Surrogate-model predictions

α-quartz germanium dioxide, Cr hopping between interstitial positions, neutral charge state by ML-predicted DFT (r2SCAN) -> migration barrier 0.66 eV
tetragonal zirconia, Ge hopping between interstitial positions, neutral charge state by estimated DFT (r2SCAN) -> migration barrier 1.51 eV